Estimated by a model fitted to DFT

formula; theory; remark; W_sep [J/m^2]
orthorhombic Ta5B6(010)/cubic NaF(100) interface; ML-predicted r²SCAN+rVV10; this method failed a lab check: work of separation; 0.8